Compound; Space group; System; Method; Remark; Result
gadolinium stannate (110) [Fd-3m]/silicon (110) [Fd-3m] heterointerface, fit 2; -; -; ML-r2SCAN+rVV10 with HSE06 band edges; 4f levels left out; valence band lineup (Gd2Sn2O7 measured from Si) -2.85 eV
NiZn on ZnTe(001); -; -; ML-r2SCAN with HSE06 band edges; this method failed a lab check; Schottky barrier height for electrons 1.19 eV
Ra6Ta5Hf; Immm; (100) face; ML-r2SCAN meta-GGA; -; WF 2.31 eV
NiMoO9P2; P21; -; ML-r2SCAN+U and HSE06; -; total (electronic + ionic) dielectric constant 7.8
tin dioxide (100) [P42/mnm]/bismuth oxyselenide (103) [I4/mmm] heterointerface; -; -; ML-r2SCAN+rVV10 with HSE06 band edges; -; valence band lineup (SnO2 measured from Bi2O2Se) -2.34 eV
Zn3Sc5; P4/mmm; -; ML-r2SCAN meta-GGA; -; compression modulus 72 GPa
praseodymium niobate (110) [C2/c]/gallium oxide (100) [C2/m] heterointerface; -; -; ML-r2SCAN+rVV10 with HSE06 band edges; 4f levels left out; valence band lineup (PrNbO4 measured from Ga2O3) 0.87 eV
CuRh; Pm-3m; -; ML-r2SCAN meta-GGA; -; bulk resistivity at room temperature 8.4 μΩ·cm
Ta7Zn8RhSb16; I-4; (101) face; ML-r2SCAN meta-GGA; -; specific surface energy 0.75 J m-2
InTlCs6Sb4; P-1; -; ML-r2SCAN meta-GGA; -; r2SCAN-BTE orientationally averaged lattice thermal conductivity at 300 K in the isotopically pure limit 0.240 W/mK
MoZr31N32; Pm-3m; (111) face; ML-r2SCAN meta-GGA; -; specific surface energy 2.23 J m-2
P (elemental phosphorus); Cmce; dilute Te dopant; ML-r2SCAN+rVV10; -; solution energy E_sol (elemental solute reference) 1.07 eV
TiLa15Ba8O32; C2/m; -; ML-HSE06 hybrid DFT; -; E_form -3.25 eV per atom
Li2HoB4Te3Mo2; Pccm; -; ML-r2SCAN meta-GGA; -; compression modulus 63 GPa
tetragonal zirconium oxide; -; substitutional vanadium impurity at the zirconium site, growth conditions most conducive to defect formation; ML-r2SCAN with HSE06 band edges; further charges may be stable; formation energy for EF in the middle of the band gap 0.87 eV
Sc2BaGeTe5; P21; -; ML-r2SCAN meta-GGA; -; E_form -1.27 eV per atom
SrMoHf; P-62m; -; ML-r2SCAN meta-GGA; -; bulk resistivity at room temperature 66 μΩ·cm
NbGaCoS5; P21/m; -; ML-HSE06 hybrid DFT; -; predicted bandgap energy 0.05 eV
Ge2TaNb3Cr8; P-1; -; ML-r2SCAN+rVV10; -; compression modulus 172 GPa
amorphous zirconium titanium oxynitride (Ti/(Zr+Ti) = 0.4, N/(N+O) = 0.48); -; -; ML-r2SCAN with HSE06's shift; "a learned potential made the glass; this method failed a lab check"; predicted Eg (Tauc) 2.98 eV
C16H11BrO; Pc; -; ML-HSE06 hybrid DFT; -; electronic contribution to the dielectric constant 3.18
Sc4Cu3Te8; P6/mmm; -; ML-r2SCAN+rVV10; -; E_form -0.93 eV per atom
cadmium chloride (0001) [R-3m]/barium triselenide (100) [P-421m] heterointerface; -; -; ML-r2SCAN+rVV10 with HSE06 band edges; -; valence band lineup (CdCl2 measured from BaSe3) -3.01 eV
crystalline Ta3WN4 on an amorphous alumina substrate; -; -; ML-r2SCAN meta-GGA; a learned potential made the glass; unrelaxed interfacial separation energy per unit area 1.09 J m-2
Ca3SnO (110) [Pm-3m]/osmium diantimonide (101) [Pnnm] heterointerface; -; -; ML-r2SCAN+rVV10 with HSE06 band edges; -; valence band lineup (Ca3SnO measured from OsSb2) 0.62 eV
ZnS (zinc(II) sulfide); Fm-3m; (210) face, from the bulk band edges; ML-r2SCAN meta-GGA; -; ionization potential (IP) 5.74 eV
BeHgSI2; P-6m2; -; ML-r2SCAN meta-GGA; -; elastic shear modulus 7.0 GPa
P21/c ZrO2(111) on Fd-3m ZnGa2O4(100); -; -; ML-r2SCAN+rVV10; this method failed a lab check; work of separation per unit area 2.26 J m-2
stack with a mixed oxide of aluminum (50%) and polonium (50%) between amorphous SiO2 and amorphous HfO2; -; -; ML-r2SCAN meta-GGA; "a learned potential made the glass; this method failed a lab check; the HfO2 is largely crystalline"; ΔVT -0.600 V
WBi6O12; Amm2; -; ML-r2SCANh; -; total (electronic + ionic) dielectric constant 49.6
2L-MnS; -; -; ML-r2SCAN+rVV10; this method failed a lab check; separation energy per unit area 0.381 J m-2
interface of silver tantalate with KTa0.25Nb0.75O3, coherently strained to (001)-oriented LaAl0.5Ga0.5O3; -; -; an ML model of a dielectric-dependent hybrid+SOC; this method failed a lab check; conduction band lineup (KTa0.25Nb0.75O3 measured from AgTaO3) -0.80 eV